Machine-learning estimates, not calculations

Task: estimate the surrogate r2SCAN+rVV10 result for tetragonal TaRu(110)/tetragonal BaNb4O6(100).
Answer: work of separation 3.8 J/m²

Q: What does surrogate r2SCAN+rVV10 give for Pm-3m TbMg(110) on Fm-3m BaF2(110) (remark: this method failed a lab check: work of separation)?
A: The work of separation is 0.72 J/m².